Estimates from a network trained on simulations for known or invented materials:

## LaMnRhP2 (I-4m2)
ML-DFT (r2SCAN) results
plasma frequency: 2.54 eV

## Cmc21 ZrGeTe4(010) on C2/c ZnSiO3(110)
ML-r2SCAN+rVV10 results
remark: this method failed a lab check
interfacial work of separation: 0.31 J/m2